At the ML-r²SCAN level, AuInPtZr in Fmm2, No. 42 shows a modulus of rigidity of 37.7 GPa.
At the ML-r2SCAN+rVV10 level, As$_4$Lu$_2$S$_3$Y$_6$ in Pm-3, No. 200 shows a modulus of rigidity of 57 GPa.
At the ML-r2SCAN+rVV10 level, CrSe$_4$Zn in C2/m, No. 12 shows a modulus of rigidity of 18.5 GPa.
At the ML-r²SCAN level, Cl$_3$I$_3$Zr$_2$ in P-62m, No. 189 shows a modulus of rigidity of 7.3 GPa.
According to ML-r²SCAN, Ag$_2$Cr$_2$Fe$_2$Ir$_4$Zr$_3$ in P4/mmm, No. 123 has a modulus of rigidity of 76 GPa.
According to ML-r²SCAN, Sr3MoW2O12 in C2/c has a modulus of rigidity of 30.7 GPa.
At the ML-r²SCAN level, AlRuZr$_4$ in I422, No. 97 shows a modulus of rigidity of 33.2 GPa.
At the ML-r2SCAN+rVV10 level, NiO$_6$Sc$_3$ in R3, No. 146 shows a modulus of rigidity of 79 GPa.
At the ML-r²SCAN level, Ag$_3$Hf$_6$Na$_9$RuZn$_2$ in P-62m, No. 189 shows a modulus of rigidity of 14.3 GPa.
At the ML-r2SCAN+rVV10 level, Br$_8$K$_3$PbRb$_3$ in R-3m, No. 166 shows a modulus of rigidity of 7.3 GPa.
According to ML-r²SCAN, Ca$_4$CdS$_5$ in P3m1, No. 156 has a modulus of rigidity of 11.4 GPa.
According to ML-r²SCAN, InMgPd$_2$Zn$_2$ in Pnnm, No. 58 has a modulus of rigidity of 34.1 GPa.
At the ML-r2SCAN+rVV10 level, Bi$_2$Nb$_3$Pd$_7$Rh$_9$Si in I-42d, No. 122 shows a modulus of rigidity of 74 GPa.
At the ML-r²SCAN level, Ir$_7$Sn in Fm-3m, No. 225 shows a modulus of rigidity of 181 GPa.
At the ML-r2SCAN+U level, NiO$_{48}$Sc$_8$Sr$_{15}$Ta$_8$ in P1, No. 1 shows a modulus of rigidity of 93 GPa.
According to ML-r²SCAN, BaCoLa$_2$ in P-3m1, No. 164 has a modulus of rigidity of 8.1 GPa.